At the ML-r²SCAN+rVV10 with HSE06 band edges level, the cubic BaF2(110)/monoclinic ZrSe3(001) interface shows a conduction band lineup (BaF2 measured from ZrSe3) of 5.24 eV.

At the ML-r²SCAN+rVV10 with HSE06 band edges level, Pm-3m KZnF3(110) on Fm-3m BaTe(100) shows a conduction band lineup (KZnF3 measured from BaTe) of 0.25 eV.

At the ML-r²SCAN+rVV10 with HSE06 band edges level, the rhombohedral InSe(0001)/cubic RbCl(100) interface shows a conduction band lineup (InSe measured from RbCl) of -3.67 eV.

According to ML-r²SCAN+rVV10 with HSE06 band edges, Fm-3m AgBr(111) on Pnma BaCu2Se2(100) has a conduction band lineup (AgBr measured from BaCu2Se2) of -0.63 eV.

According to ML-r²SCAN+rVV10 with HSE06 band edges, the tetragonal CuInSe2(110)/hexagonal GaS(0001) interface has a conduction band lineup (CuInSe2 measured from GaS) of -0.86 eV.

At the ML-r²SCAN+rVV10 with HSE06 band edges level, the orthorhombic GeSe(001)/cubic InP(110) interface shows a conduction band lineup (GeSe measured from InP) of 0.44 eV.

At the ML-r²SCAN+rVV10 with HSE06 band edges level, the orthorhombic Sb2Se3(101)/rhombohedral Y6WO12(10-11) interface, coincidence cell 2 shows a conduction band lineup (Sb2Se3 measured from Y6WO12) of -0.87 eV.

At the ML-r²SCAN+rVV10 with HSE06 band edges level, Fm-3m KF(100) on I4mm BaSrTi2O6(110) [perovskite (100)] shows a conduction band lineup (KF measured from BaSrTi2O6) of 2.14 eV.

According to ML-r²SCAN+rVV10 with HSE06 band edges, the trigonal CaMg2N2(10-11)/zircon-type HfSiO4(100) interface has a conduction band lineup (CaMg2N2 measured from HfSiO4) of -0.24 eV.

According to ML-r²SCAN+rVV10 with HSE06 band edges, the cubic RbF(100)/cubic BN(100) interface has a conduction band lineup (RbF measured from BN) of -2.34 eV.

According to ML-r²SCAN+rVV10 with HSE06 band edges, the orthorhombic PdS2(001)/cubic GaAs(110) interface has a conduction band lineup (PdS2 measured from GaAs) of -0.45 eV.

At the ML-r²SCAN+rVV10 with HSE06 band edges level, the B1 CdO(100)/tetragonal ZnGa2Te4(001) interface, coincidence cell 2 shows a conduction band lineup (CdO measured from ZnGa2Te4) of -2.07 eV.

At the ML-r²SCAN+rVV10 with HSE06 band edges level, the rhombohedral CaPdF6(01-12)/tetragonal InGaP2(112) [zincblende (110)] interface shows a conduction band lineup (CaPdF6 measured from InGaP2) of -0.91 eV.

According to ML-r²SCAN+rVV10 with HSE06 band edges, the cubic La2Hf2O7(110)/B1 NaI(100) interface has a conduction band lineup (La2Hf2O7 measured from NaI) of 0.46 eV.

According to ML-r²SCAN+rVV10 with HSE06 band edges, the rhombohedral LaAlO3(01-12)/NaCl-type HoN(100) interface (remark: 4f levels left out) has a conduction band lineup (LaAlO3 measured from HoN) of 2.23 eV.

At the ML-r²SCAN+rVV10 with HSE06 band edges level, the orthorhombic Sr2Ge(100)/scheelite-type SrZnF4(001) interface shows a conduction band lineup (Sr2Ge measured from SrZnF4) of -0.22 eV.

At the ML-r²SCAN+rVV10 with HSE06 band edges level, the monoclinic AlGa3N4(010) [wurtzite (11-20)]/orthorhombic HfGeTe4(010) interface shows a conduction band lineup (AlGa3N4 measured from HfGeTe4) of 1.55 eV.

According to ML-r²SCAN+rVV10 with HSE06 band edges, R-3m CdCN2(01-12) on Pm-3m TlBr(110) has a conduction band lineup (CdCN2 measured from TlBr) of 1.94 eV.

According to ML-r²SCAN+rVV10 with HSE06 band edges, Ama2 Sr2GeSe4(100) on R-3m Bi2Se3(0001) has a conduction band lineup (Sr2GeSe4 measured from Bi2Se3) of 2.63 eV.

At the ML-r²SCAN+rVV10 with HSE06 band edges level, the tetragonal SrHCl(001)/cubic SrCl2(110) interface, coincidence cell 2 shows a conduction band lineup (SrHCl measured from SrCl2) of -0.71 eV.

According to ML-r²SCAN+rVV10 with HSE06 band edges, F-43m GaN(100) on F-43m InP(111)B has a conduction band lineup (GaN measured from InP) of 0.70 eV.

According to ML-r²SCAN+rVV10 with HSE06 band edges, the cubic pyrochlore Ca2Ta2O7(110)/trigonal Sm2O2S(01-11) interface (remark: 4f levels left out) has a conduction band lineup (Ca2Ta2O7 measured from Sm2O2S) of -0.34 eV.

According to ML-r²SCAN+rVV10 with HSE06 band edges, the orthorhombic Sr2Si(001)/tetragonal SnO2(100) interface has a conduction band lineup (Sr2Si measured from SnO2) of 1.29 eV.

According to ML-r²SCAN+rVV10 with HSE06 band edges, the cubic SrTiO3(110)/cubic Si(100) interface has a conduction band lineup (SrTiO3 measured from Si) of -0.64 eV.

At the ML-r²SCAN+rVV10 with HSE06 band edges level, the trigonal La2O3(0001)/kesterite-type Cu2ZnSnS4(100) interface shows a conduction band lineup (La2O3 measured from Cu2ZnSnS4) of 2.72 eV.

At the ML-r²SCAN+rVV10 with HSE06 band edges level, I-42d CuInSe2(101) on P3121 Te(10-10) shows a conduction band lineup (CuInSe2 measured from Te) of -0.13 eV.

According to ML-r²SCAN+rVV10 with HSE06 band edges, the rhombohedral RbLuO2(10-14)/cubic LaN(100) interface has a conduction band lineup (RbLuO2 measured from LaN) of 1.97 eV.

At the ML-r²SCAN+rVV10 with HSE06 band edges level, the cubic ZrOS(100)/orthorhombic RuSb2(110) interface shows a conduction band lineup (ZrOS measured from RuSb2) of 1.41 eV.

At the ML-r²SCAN+rVV10 with HSE06 band edges level, Cmcm Gd3NbO7(100) on Fm-3m Mg2Ge(110) (remark: 4f levels left out) shows a conduction band lineup (Gd3NbO7 measured from Mg2Ge) of -0.20 eV.

At the ML-r²SCAN+rVV10 with HSE06 band edges level, Fm-3m LuN(100) on P63mc ZnO(11-20) shows a conduction band lineup (LuN measured from ZnO) of 0.49 eV.

According to ML-r²SCAN+rVV10 with HSE06 band edges, the orthorhombic CaTiO3(100)/rhombohedral ZnSnO3(11-20) interface has a conduction band lineup (CaTiO3 measured from ZnSnO3) of 0.67 eV.

According to ML-r²SCAN+rVV10 with HSE06 band edges, Pnma GeSe(001) on F-43m GaN(110), fit 2 has a conduction band lineup (GeSe measured from GaN) of -0.04 eV.